Estimates, from a fitted model

ML-estimated E_g [electronvolts]:
Y3ClO4: 5.81
Zn0.3SiMn0.7N2: 3.71
Cs0.9Rb0.1VO3: 2.97
CdIn4Sb3.8Bi0.2Se: 0.30
Ni2P1.6V0.4O7: 2.85
Mn0.24TePb0.76: 0.49
Ba3PO4Cl: 4.81
CsPbI2.44Br0.56: 1.96